formula	symmetry	system	method	remark	result
cubic tantalum (Ta)	#229	dilute Bi impurity	ML-r²SCAN	-	ΔH_sol (elemental solute reference) 0.73 eV
a-HfO₂-TiO₂-GeO₂ (molar ratio 49:44:7)	-	-	ML-r²SCAN+rVV10	a learned potential made the glass	formation energy -3.40 eV/atom
monoclinic Zn₂Cd₃SnHg₆S₁₂	#15	paired S-on-Hg and Hg-on-S antisites, charge: 0	ML-r²SCAN+rVV10	-	site-exchange energy for two neighboring atoms 1.82 eV
Tl(0001)/YOF(0001) interface	-	-	ML-r²SCAN+rVV10	this method failed a lab check	work of separation (WoS) 0.32 J m⁻²